Estimates from a network trained on simulations for real and hypothetical materials (not first-principles results).

According to ML-r2SCAN+rVV10, triclinic Bi<sub>3</sub>Hg<sub>3</sub>In<sub>2</sub>LaCs (space group P1, #1) has a formation energy from the elements of -0.3 eV atom⁻¹. According to ML-HSE06 hybrid DFT, triclinic Mn<sub>13</sub>H<sub>16</sub>N<sub>4</sub>OS (space group P-1, #2) has an estimated bandgap energy of 1.9 eV. According to ML-r2SCAN+rVV10, BL Nb<sub>2</sub>Te<sub>6</sub>I (remark: this method failed a lab check) has an interfacial work of separation of 0.31 J m-2. At the ML-r2SCAN+rVV10 level, orthorhombic SnSr<sub>2</sub>N (space group Cmcm, #63) shows a plasma frequency of 3.2 eV.